Compound; Space group; Case; Theory; Remark; Result
InSrAgF6; P42nm, tetragonal; point defect V_F, at the allowed chemical potentials that minimize its formation energy; ML-r2SCAN with HSE06 band edges; further charges may be stable; formation energy with Fermi level in mid gap 1.76 eV
Y3Mo on amorphous Al2O3 with 4.5 O/nm² between them; -; -; ML-DFT-r2SCAN; a learned potential made the glass; unrelaxed work of separation 3.23 J/m²
wurtzite-stannite ZnAg2SiS4; -; point defect Ti_Si; ML-DFT-HSE06; further charges may be stable; transition level above valence band (0/-1) 1.91 eV
In4Pt5La2; Fmmm, orthorhombic; -; ML-DFT-r2SCAN; -; plasma frequency 3.45 eV
GaCo3Mn2; P-3m1, trigonal; point defect V_Co^0, cobalt-rich environment; ML-DFT-r2SCAN; -; formation energy 1.46 eV
AsCl3 (arsenic(III) chloride); Cmcm, orthorhombic; -; ML-r2SCAN+rVV10; without LO-TO splitting; highest zone-center phonon 358 cm-1
V6CrIr; I4/mmm; neutral Cr vacancy, Cr-rich; ML-DFT-r2SCAN; -; formation energy 2.82 eV
FeY3Br3F7; Cm, monoclinic; -; ML-r2SCAN+rVV10; -; formation energy -3.35 eV/atom
MgCu2-type YNi2 (111)/tetragonal Sr3Ti2O7 (001) interface; -; -; ML-r2SCAN+rVV10 with HSE06 band edges; this method failed a lab check; electron barrier 0.04 eV
Be10VPo2Sb2Te12; P-1; -; ML-G0W0 with spin-orbit coupling; -; estimated band gap 1.20 eV
PbZrO3/LaLuO3 heterojunction (substrate: PbSnO3(001)); -; -; an ML model of a dielectric-dependent hybrid + SOC; this method failed a lab check; electron barrier from the first layer into the second 2.89 eV
ZnPdPr; P-62m, hexagonal; (11-21) slab; ML-RPBE; -; adsorption energy of Cl by RPBE -2.22 eV
Nb2Al2Sr3BaO12; P42/mcm, tetragonal; -; ML-DFT-r2SCAN; -; shear modulus 115 GPa
V12AlB3C8; Pc, monoclinic; (010) slab; an ML model of the study of adsorption in HSE06 (starting from r2SCAN's structures); -; adsorption energy of CO by HSE06 -2.15 eV
ScCsMgF6; P21, monoclinic; -; ML-r2SCAN+U; -; electron effective mass 17.0 m_e
B3As; Cmcm, orthorhombic; interchange of one As atom and one B atom, charge: 0; ML-DFT-r2SCAN; -; energy to exchange two nearby atoms 3.95 eV
Si0.03125Ge0.96875/Si0.65625Ge0.34375 on Ge(001); -; -; ML-HSE06 + SOC; this method failed a lab check; hole barrier from the first layer into the second 0.34 eV
Cs3P7; R3; Cs migration by the vacancy mechanism, charge: 2, path: the easiest; ML-HSE06 on a learned potential's paths; -; migration barrier 0.42 eV
TiRhPt2; P4/mmm; -; ML-DFT-PBEsol; -; resistivity at 300 K 14.4 μΩ cm
ReSc6O12; R-3, rhombohedral; -; ML-DFT-r2SCAN; -; hole mass 14.8 m_e
Pt5Hf; Cmmm, orthorhombic; -; ML-DFT-r2SCAN; -; bulk modulus 250 GPa
melt-quenched amorphous P58Te33Ti6W3; -; -; ML-DFT-r2SCAN; "a learned potential made the glass; the modulus is about 15% above a fully relaxed glass's"; Young's modulus 30.6 GPa
CaHf2NbO7; C2; -; ML-DFT-r2SCAN; -; electron effective mass 5.0 m_e
Ru2Tm2La3; R-3, rhombohedral; -; ML-DFT-r2SCAN; -; formation energy -0.31 eV/atom
ZnRh5Ti4; P4/mmm, tetragonal; -; ML-DFT-r2SCAN; -; estimated band gap 0.00 eV
largely disordered AlNi on amorphous Al2O3 with 4.5 O/nm² between them; -; -; ML-DFT-r2SCAN; a learned potential made the glass; unrelaxed work of separation 3.25 J/m²
melt-quenched amorphous Bi2O3-Ga2O3-Ta2O5-SiO2 (molar ratio 52.4:24.8:13.3:9.5); -; -; ML-r2SCAN+rVV10; a learned potential made the glass; density 7.53 g/cm³
β-Al0.25In0.5Ga1.25O3/β-AlGaO3 on β-Al1.25In0.5Ga0.25O3(010); -; -; an ML model of a dielectric-dependent hybrid + SOC; this method failed a lab check; hole barrier from the first layer into the second 0.14 eV
melt-quenched amorphous SrO-SiO2-Al2O3-Sc2O3 (molar ratio 43.2:33.3:15.4:8); -; -; ML-DFT-r2SCAN; a learned potential made the glass; estimated gap with tail states 4.24 eV
rock salt-structured LiCl (001)–CuPd (110) interface; -; -; ML-r2SCAN+rVV10 with HSE06 band edges; -; electron barrier 4.14 eV
Sr9In3N2; P-3m1; -; ML-DFT-r2SCAN; -; shear modulus 17.8 GPa
FeIn4Nb3Tb; P1, triclinic; -; ML-DFT-r2SCAN; -; formation energy -0.17 eV/atom